Crystal; Space group; Case; Theory; Remark; Result
tetragonal CaHoSn2HgP9; I-4, #82; -; ML-r2SCANh; 4f levels left out; predicted VBM–CBM gap 1.33 eV
ThPtSe; P213; (211) surface; ML-r2SCAN+rVV10; -; surface energy γ 1.05 J/m2
tetragonal Cs3AgTe; P4/nmm, #129; (0 0 1) surface plane, from the bulk band edges; ML-r²SCAN; -; IP 2.59 eV
junction between LaScO3 and NaNbO3, (001) orientation, at the in-plane lattice constant of Ba0.5Sr0.5TiO3; -; -; an ML model of a dielectric-dependent hybrid + spin-orbit coupling; this method failed a lab check; conduction band step from LaScO3 to NaNbO3 -2.98 eV